Every entry in this file is a machine-learned estimate of what the listed functional would return, not a calculated or measured result. Some random noise has been added.

The work of separation (relaxed separated slabs minus the joined interface, per unit area, with the impurity on its preferred side) for Rh(001) on rutile-type SnO2(110) with 4.7 atoms/nm² of B trapped beneath the film (remark: this method failed a lab check: a work of adhesion's change between two substrates), according to estimated r²SCAN+rVV10, is 2.0 J/m^2.
For the W(110)/Hf-terminated aluminium diboride-type HfB2(0001) interface with H at a dose of 1.3e15 cm^-2 (remark: not checked against measurements), the film-substrate work of separation (including relaxation, with the impurity remaining on the surface where it is more stable) expected from estimated r2SCAN meta-GGA is 2.9 J/m^2.
Applied to an overlayer of Bi(0001) on Mo-terminated rhombohedral MoB2-type MoB2(0001) with a sheet density of 1.4e15 Al atoms per cm² at the buried interface (remark: not checked against measurements), estimated r2SCAN meta-GGA gives the work of separation (relaxed separated slabs minus the joined interface, per unit area, with the impurity on its preferred side) as about 0.82 J/m^2.
In estimated r²SCAN+rVV10, the relaxed work of adhesion associated with Bi(0001) on B-terminated aluminium diboride-type ZrB2(0001) with Cl at 11.5 atoms per nm² trapped beneath the film (remark: this method has passed no lab check, and failed one on pairs that react) is 1.2 J/m^2.
In this work, the film-substrate work of separation (including relaxation, with the impurity remaining on the surface where it is more stable) for an overlayer of Pb(111) on Ti-terminated 211 MAX-type Ti2AlC(0001) with Ti at 1/4 monolayer coverage at the buried interface (remark: not checked against measurements) at the estimated r2SCAN meta-GGA level is 2.6 J/m^2.
For an overlayer of Au(111) on Ga2O3(11-20) (corundum type) with 3.9 atoms of O per square nanometre at the buried interface (remark: not checked against measurements), the estimated r2SCAN meta-GGA relaxed work of separation (impurity left on the energetically preferred surface) is 0.7 J/m^2.
Within the estimated r²SCAN+rVV10 approximation, the relaxed adhesion energy (work per area to split the interface, minimized over which surface keeps the impurity) for Be(0001) bonded to B-terminated aluminium diboride-type NbB2(0001) with 1.7 atoms/nm² of P in between (remark: this method has passed no lab check, and failed one on pairs that react) takes the value 1.45 J/m^2.
For the Be(0001)/Mo-terminated rhombohedral MoB2-type MoB2(0001) stack with 1.1e15 atoms/cm² of C between the layers (remark: this method has passed no lab check, and failed one on pairs that react), we find the estimated r²SCAN+rVV10 impurity-modified work of separation to be 4.3 J/m^2.
Going by estimated r²SCAN+rVV10, the work of separation (relaxed separated slabs minus the joined interface, per unit area, with the impurity on its preferred side) for Pd(111) in contact with B-type pentoxide-type Nb2O5(111) across an interface containing 4.0e14 N atoms per square centimetre (remark: this method failed a lab check: a work of adhesion's change between two substrates) should be 0.37 J/m^2.
For W(110) bonded to Co2Si-type Ni2Si(210) with 7.3e14 H atoms per square centimetre in between (remark: this method has passed no lab check, and failed one on pairs that react), the work of adhesion (energy per area to part the interface into relaxed surfaces, leaving the impurity where the energy is lower) at the estimated r²SCAN+rVV10 level of theory is 3.3 J/m^2.
Result for Ag(111) on TiSi2(001) (C49 type) with Cl at 0.42 monolayer coverage trapped beneath the film (remark: this method has passed no lab check, and failed one on pairs that react), estimated r²SCAN+rVV10 level, relaxed interfacial work of separation: 0.5 J/m^2.
Modelling the Cu(001)/CrB-type TaB(111) junction incorporating 1.2e15 atoms/cm² of C (remark: not checked against measurements) with estimated r2SCAN meta-GGA, one finds that the relaxed separation work is 1.8 J/m^2.
